Estimates for ideal, clean interfaces

According to ML-r²SCAN+rVV10, tetragonal FePt(001) grown on tetragonal AgGaSe2(110) (remark: this method failed a lab check: work of separation) has a work of separation of 2.27 J/m².